A fitted model's guesses for materials that may not exist (not simulated directly).

C4Co4Mn (#87), (001) surface | ML-r²SCAN | work function: 4.7 eV
Cl3LiRa (#62), sulfur-on-chlorine substitution | ML-HSE (remark: further charges may be stable) | transition level above valence band (+1/0): 2.1 eV